Estimates for ideal, clean interfaces

{"compound": "Cu₃Au(111)/Ga-terminated 211 MAX-structured Ti₂GaC(0001) interface", "method": "ML-predicted r²SCAN+rVV10", "remark": "this method has passed no lab check, and failed one on pairs that react", "work of separation [J/m²]": 2.85}
{"compound": "I41/amd Sn(110) on P63mc ZnO(0001)A", "method": "ML-predicted r²SCAN+rVV10", "remark": "this method failed a lab check: work of separation", "work of separation [J/m²]": 1.81}
{"compound": "tetragonal MoSi₂(101) on a cubic Li₃Sb(100) substrate", "method": "ML-predicted r²SCAN+rVV10", "remark": "this method failed a lab check: work of separation", "work of separation [J/m²]": 1.45}
{"compound": "cubic La(111) on a tetragonal Zr₂Si(101) substrate", "method": "ML-predicted r²SCAN+rVV10", "work of separation [J/m²]": 2.52}
{"compound": "cubic CeO₂(111) on an orthorhombic Rb₂S₃(110) substrate", "method": "ML-predicted r²SCAN+rVV10", "work of separation [J/m²]": 0.39}
{"compound": "Fm-3m ThGe(100) on C2/m CoGe(001)", "method": "ML-predicted r²SCAN+rVV10", "work of separation [J/m²]": 2.93}
{"compound": "W(110) [Im-3m] on an orthorhombic Si₂N₂O(010) substrate", "method": "ML-predicted r²SCAN+rVV10", "remark": "this method failed a lab check: work of separation", "work of separation [J/m²]": 2.62}
{"compound": "orthorhombic CdP₂(110) on a monoclinic ScTaO₄(110) substrate", "method": "ML-predicted r²SCAN+rVV10", "work of separation [J/m²]": 0.69}
{"compound": "Pbam Ru5Si3(010) on Im-3m W(110)", "method": "ML-predicted r²SCAN+rVV10", "work of separation [J/m²]": 5.13}
{"compound": "I4/m CsAgO(110) on Pnma CaTiO3(010)", "method": "ML-predicted r²SCAN+rVV10", "work of separation [J/m²]": 0.51}
{"compound": "Fd-3m LuIr2(110) on C2/c LuNbO4(010)", "method": "ML-predicted r²SCAN+rVV10", "remark": "this method failed a lab check: work of separation", "work of separation [J/m²]": 1.55}
{"compound": "P63/mmc Mg(0001) on Pm-3m SmRh(111)", "method": "ML-predicted r²SCAN+rVV10", "work of separation [J/m²]": 2.2}